Neither calculated nor measured, every value below is a machine-learned model's estimate of what the named method would find. Some random noise has been added.

Our ML-predicted r2SCAN+rVV10 estimate of the work of separation after relaxation for the Cu(111)/paratellurite-type TeO2(101) stack with 7.0 S atoms per square nanometre between the layers (remark: this method failed a lab check: a work of adhesion's change between two substrates) is 0.4 J/m².
This section concerns Sn(100) on MoO2(-101) (tugarinovite structure) with S at a coverage of 0.67 ML trapped beneath the film (remark: this method has passed no lab check, and failed one on pairs that react), whose relaxed work of separation in ML-predicted r2SCAN+rVV10 is 1.0 J/m².
The work of separation after relaxation obtained with ML-predicted r2SCAN for a layer of Sr(001) on a substrate of Zr-ended ZrB2(0001) (aluminium diboride structure) with an amount of Mn equivalent to 1.33 ML sandwiched between them (remark: not checked against measurements) is 2.14 J/m2.
The ML-predicted r2SCAN+rVV10 film-substrate work of separation (including relaxation, with the impurity remaining on the surface where it is more stable) for the interface between Rh(111) and rock salt-type MgO(110) containing O at 4.0 atoms per nm² (remark: this method failed a lab check: a work of adhesion's change between two substrates) is 1.97 J/m2.
Checked the ML-predicted r2SCAN+rVV10 film-substrate work of separation (including relaxation, with the impurity remaining on the surface where it is more stable) for the Ag(001)/In2O3(0001) (corundum structure) junction incorporating Mg at 0.80 monolayer coverage (remark: this method failed a lab check: a work of adhesion's change between two substrates) and got about 1.92 J/m².
For the Ti(0001)/orthorhombic perovskite-type LaScO3(010) boundary decorated with a sheet density of 6.1e14 S atoms per cm² (remark: this method failed a lab check: a work of adhesion's change between two substrates), ML-predicted r2SCAN+rVV10 gives the work of separation after relaxation as 1.80 J/m².
The ML-predicted r2SCAN prediction for the work of separation of Ta-ended Ta2B(001) (CuAl2 structure) coated with Nb(110), with 7.5e14 atoms/cm² of Mg at the boundary (remark: not checked against measurements) is 1.82 J/m2.
